Estimates, from a fitted model

ML-estimated thermal conductivity [W/(m K)]
Mg₂CuCl₆ = 2.26
KAlS₂ (Pna2₁) = 2.29
Cu₃TaS₃.₆₇O₀.₃₃ = 2.73
Ag4TeS5 = 3.26
TlBrO₂F₄ = 0.87
SrK₂SnSe₄ = 0.97
AsPd₃Br₃Cl₆ = 1.25
Hf₀.₃Sn₀.₇SiS = 15.9
Ag0.85Na0.15Cl (Pm-3m) = 0.396
RbTa₃(HfO₆)₂ = 2.32
CrSiSe3 = 1.96
YNbS₃ = 2.73
BeY1.96Cr0.04O4 = 4.99
Na₆CrSb₄ = 1.28
SrZr3SiWN8 = 3.60
Cu₃V₃ClO₁₀ = 2.05
InAs0.09Sb0.91 = 6.3
LiLaF₄ = 4.14
Ag₈TlAsO₈ = 0.74
CdGeS₃ = 1.57
Lu₂ZnSe₄ (Fd3̄m) = 2.14
CeIn₂Au = 13.5
LiGa2AgS4 = 1.86
Al₂CdGeAs₄ = 5.7
SnFCaBiS₃ (P4/nmm) = 0.86
Na₃Y₂Cd₁₂As₁₁ = 1.56
TeO = 4.32
Ga₄HgP₄Se = 3.64
Ag₃NbS₃.₈O₀.₂ = 0.72
TmZr2P2 = 19.8
NbAl₀.₉Fe₀.₁O₄ = 2.38
CuCo0.3Sn1.7S4 = 1.15